Estimated by a model fitted to DFT

Fm-3m Pb(111) on F-43m ZrCoBi(110) | ML-predicted r2SCAN+rVV10 (remark: this method failed a lab check: work of separation) | work of separation: 1.5 J/m²
P63/mmc lanthanum fluoride selenide (10-12) covered by Pm-3m LaCd(100) | ML-predicted r2SCAN+rVV10 (remark: this method failed a lab check: work of separation) | work of separation: 1.5 J/m²
P-3m1 tin disulfide (0001) covered by P4/mmm PdHg(110) | ML-predicted r2SCAN+rVV10 (remark: this method failed a lab check: work of separation) | work of separation: 0.6 J/m²
Pm-3m TmTl(110) on F-43m ZnS(110) | ML-predicted r2SCAN+rVV10 (remark: this method failed a lab check: work of separation) | work of separation: 1.6 J/m²
R-3m PtCoO2(11-20) on Pm-3m ScAl3(100) | ML-predicted r2SCAN+rVV10 | work of separation: 3.5 J/m²
P6/mmm HfB2(0001) on P-3m1 Ta2C(01-11) | ML-predicted r2SCAN+rVV10 | work of separation: 5 J/m²
Pbcn divanadium carbide (111) covered by I4/mmm NbPd3(101) | ML-predicted r2SCAN+rVV10 | work of separation: 4.9 J/m²
Fm-3m triiron aluminide (100) covered by P63/mmc zinc(0001) | ML-predicted r2SCAN+rVV10 | work of separation: 3.1 J/m²